A fitted model's guesses for materials that may not exist

Lu$_{8}$O$_{11}$ (space group Cc), T/K = 300 by ML-r2SCAN -> isotopically pure lattice thermal conductivity 5.6 W/(m K)
Mn$_{7}$Bi$_{4}$S$_{4}$ (space group C2/m), sulfur vacancy (Vac$_\text{S}$) diffusion, path: the easiest by ML-r2SCAN on a learned potential's paths -> migration barrier 1.53 eV
amorphous As$_{24}$Te$_{42}$Se$_{22}$S$_{12}$ by ML-r2SCAN+rVV10 (remark: a learned potential made the glass) -> formation energy 0.05 eV/atom
ML ZrS$_{3}$ contacted by HfN(100) by ML-r2SCAN+rVV10 with HSE06 band edges (remark: this method failed a lab check) -> electron barrier 0.14 eV
amorphous (SiO$_{2}$)$_{0.638}$(MgO)$_{0.281}$(B$_{2}$O$_{3}$)$_{0.081}$ by ML-r2SCAN+rVV10 (remark: a learned potential made the glass) -> density 2.42 g/cm³
Ba$_{2}$MgMoO$_{6}$ (space group Fm$\bar{3}$m), (100) slab, from the bulk band edges by ML-HSE06 -> ionization energy 4.95 eV
KCu4Au4 (space group Cmmm) by ML-r2SCAN+rVV10 -> formation energy -0.06 eV/atom
YCo$_{3}$Ga$_{2}$ (space group P6/mmm), (11$\bar{2}$1) slab by ML-r2SCAN -> work function 4.17 eV
Tm on β-Ga2O3(100) by ML-r2SCAN -> interface energy -6.95 J/m²
TiGa$_{2}$ (space group Pnma), (201) slab by ML-r2SCAN -> adsorption energy of F by r2SCAN -1.67 eV
C8H10CdCl2Li4 (space group Pc) by ML-r2SCAN+rVV10 -> estimated band gap 4.06 eV
Sr$_{3}$Mg$_{22}$Zn$_{12}$Cu (space group P2/m) by ML-r2SCAN -> plasma frequency 4.13 eV
Na$_{6}$MnS$_{4}$ (space group P6$_{3}$mc) by ML-r2SCAN -> formation energy -1.27 eV/atom
Zr$_{4}$Sc$_{4}$PdRu$_{3}$Au$_{4}$ (space group Cm) by ML-r2SCAN -> estimated band gap 0.00 eV
Sc$_{9}$In$_{15}$Ni$_{10}$Pt$_{4}$Au (space group I4/mmm), (001) slab by ML-r2SCAN -> adsorption energy of H by r2SCAN -0.19 eV
Zr solute in Ru at 550 K by ML-r2SCAN -> free energy of segregation to grain boundaries -0.65 eV
amorphous Zr38La28Al24Si10 oxide by ML-r2SCAN+rVV10 (remark: a learned potential made the glass) -> density 5.00 g/cm³
ML HfS$_{2}$ contacted by Nb(110) by ML-r2SCAN+rVV10 -> unrelaxed work of separation 2.47 J/m²
Be$_{2}$Zn$_{3}$Se$_{4}$S$_{2}$ (space group P2/m) by ML-r2SCAN -> shear modulus 28.6 GPa
KW$_{6}$Te$_{8}$ (space group R$\bar{3}$), (0001) slab by ML-r2SCAN -> surface energy 0.20 J/m2
tetragonal SnF$_{4}$(001)/cubic MgO(100) interface by ML-r2SCAN+rVV10 (remark: this method failed a lab check) -> work of separation 0.41 J/m²
AgMg$_{2}$AlS$_{4}$ (space group Pmn2$_{1}$), (Al_Mg + Mg_Al) defect complex, charge: 0 by ML-r2SCAN -> energy to exchange two nearby atoms 0.64 eV
Hf$_{3}$Zn$_{4}$B$_{8}$CO$_{24}$ (space group R$\bar{3}$) by ML-r2SCANh (remark: without LO-TO splitting) -> highest zone-center phonon frequency 1482 cm-1
cubic YNi$_{2}$(110) contact on cubic NaF(100) by ML-r2SCAN+rVV10 with HSE06 band edges (remark: this method failed a lab check) -> electron barrier 1.50 eV